Properties predicted by machine learning for materials that may not exist (not first-principles results)

Formula, Space group, System, Method, Remark, Result
amorphous Sn49Zn35Ge16 oxide, -, -, ML-r2SCAN meta-GGA, a learned potential made the glass, ε_s 13.6
SiO₂(001) [I4̄2d]/monoclinic ScNbO₄(110) heterointerface, -, -, ML-r2SCAN+rVV10 with HSE06 band edges, -, valence band discontinuity ΔE_v (positive if higher in SiO₂) -0.67 eV
Ca3Y2Mg4, P-3m1, (0001) surface, ML-r2SCAN meta-GGA, -, specific surface energy 0.70 J/m^2
Pa1 Sc1(101̄1) surface, "P6̄m2, No. 187", -, ML-RPBE, -, DFT (RPBE) adsorption energy for H* -0.80 eV
Cu2 Ge1 Y3(101̄3) surface, "P3̄m1, No. 164", -, ML-r2SCAN meta-GGA, -, specific surface energy 1.17 J/m^2
junction between CdₓMg₁₋ₓS (x = 0.625) and Al₀.₆₈₇₅Ga₀.₃₁₂₅As₀.₉₃₇₅P₀.₀₆₂₅ (substrate: AlAs₀.₈₁₂₅P₀.₁₈₇₅(110)), -, -, ML-HSE06 with spin–orbit coupling, this method failed a lab check, conduction band discontinuity ΔE_c (positive if higher in Al₀.₆₈₇₅Ga₀.₃₁₂₅As₀.₉₃₇₅P₀.₀₆₂₅) 0.60 eV
Ag1 Au2 Ca1 Ga2, "P3̄m1, No. 164", -, ML-r2SCAN meta-GGA, -, ħω_p 6.16 eV
triclinic HfZrO₄(101) [baddeleyite (-101)]/tetragonal Ba₂ZrO₄(001) heterointerface, -, -, ML-r2SCAN+rVV10 with HSE06 band edges, -, valence band discontinuity ΔE_v (positive if higher in HfZrO₄) -0.11 eV
amorphous SiO2/HfO2 with an oxide layer of 50% In and 50% V, -, -, ML-r2SCAN meta-GGA, a learned potential made the glass; this method failed a lab check; the HfO2 is largely crystalline, ΔVt -0.144 V
junction between β-(InₓGa₁₋ₓ)₂O₃ (x = 0.25) and β-Ga₂O₃ (substrate: β-Ga₂O₃(010)), -, -, an ML model of a dielectric-dependent hybrid with spin–orbit coupling, this method failed a lab check, valence band discontinuity ΔE_v (positive if higher in β-In₀.₅Ga₁.₅O₃) 0.05 eV
junction between AlAs₁₋ₓPₓ (x = 0.625) and AlₓGa₁₋ₓP (x = 0.5) (substrate: GaAs₀.₇₅P₀.₂₅(001)), -, -, ML-HSE06 with spin–orbit coupling, this method failed a lab check, conduction band discontinuity ΔE_c (positive if higher in Al₀.₅Ga₀.₅P) 0.09 eV
amorphous Ta42Co44Zr14, -, -, ML-r2SCAN meta-GGA, a learned potential made the glass, formation energy 0.01 eV atom⁻¹
TlMnN, P4/nmm, -, ML-r2SCAN meta-GGA, -, incompressibility 42.3 GPa
Mg1 Nb2 O8 Zr1, "P2, No. 3", "O–Nb antisite pair, charge: 0", ML-r2SCAN meta-GGA, -, antisite pair formation energy (nearby sites) 9.42 eV
K1 O6 Sr1 Ta1 Ti1, "F4̄3m, No. 216", -, ML-r2SCAN meta-GGA, -, low-frequency dielectric constant 127
MgIr₂/SiGe(001), -, -, ML-r2SCAN meta-GGA, -, γ_int -0.17 J/m^2
B2 Ca1 S4, "Cc, No. 9", -, ML-r2SCAN meta-GGA, without LO-TO splitting, maximum zone-center phonon frequency (no LO-TO splitting) 870 cm⁻¹
Ga4 Tl3(041) surface, "Cmcm, No. 63", -, ML-r2SCAN meta-GGA, -, WF 3.85 eV
Sn2 V1, "Fddd, No. 70", "V–Sn antisite pair, charge: 0", ML-r2SCAN meta-GGA, -, antisite pair formation energy (nearby sites) 2.23 eV
tetragonal ZnF₂(110)/orthorhombic Sr₂Nb₂O₇(010) heterointerface, -, -, ML-r2SCAN+rVV10 with HSE06 band edges, -, valence band discontinuity ΔE_v (positive if higher in ZnF₂) -1.83 eV
Ca4 O5 Zn1, "C2/m, No. 12", -, ML-HSE06 hybrid DFT, -, estimated energy band gap 5.07 eV
As1 Er1 Sc2, "Immm, No. 71", -, ML-r2SCAN meta-GGA, -, E_f -0.78 eV atom⁻¹
melt-quenched amorphous Se₅₉S₂₈Ge₇Sb₆, -, -, ML-r2SCAN+D3, a learned potential made the glass, estimated band gap (tail states excluded) 1.68 eV
AlAs0.1875Sb0.8125/InP on In0.4375Ga0.5625Sb(001), -, -, ML-HSE06 with spin–orbit coupling, this method failed a lab check, valence band discontinuity ΔE_v (positive if higher in AlAs₀.₁₈₇₅Sb₀.₈₁₂₅) 0.26 eV
Al1 Au4 V1, "P2₁/m, No. 11", -, "ML-r2SCAN, quasi-harmonic to first order", -, average linear CTE at 300 K (r2SCAN) 15.6 10⁻⁶/K
Ag2Si2O5, Ccc2, -, ML-HSE06 hybrid DFT, -, high-frequency relative permittivity 2.97
Fe1 Sc2 Ti3, "R3̄m, No. 166", -, ML-r2SCAN meta-GGA, -, shear modulus 39.2 GPa
tetragonal Mn₃Ga(001) with a cubic Sr₃SnO(110) overlayer, -, -, ML-r2SCAN+rVV10, this method failed a lab check, separation work 1.06 J/m^2
junction between AlₓGa₁₋ₓAs (x = 0.6875) and MgS₁₋ₓTeₓ (x = 0.125) (substrate: GaAs(110)), -, -, ML-HSE06 with spin–orbit coupling, this method failed a lab check, valence band discontinuity ΔE_v (positive if higher in Al₀.₆₈₇₅Ga₀.₃₁₂₅As) 1.45 eV
CuPd(110) bonded to Hf-ended SrHfO₃(101) (orthorhombic perovskite structure), -, -, ML-r2SCAN+rVV10 with HSE06 band edges, -, n-type SBH 3.05 eV
Au1 In4 Mg1 Ni9 Zr3, "F4̄3m, No. 216", -, ML-r2SCAN meta-GGA, -, shear modulus 50 GPa
GePN3, Cc, at 300 K, ML-r2SCAN meta-GGA, -, lattice thermal conductivity κ_pure of isotopically pure material 51 W/m-K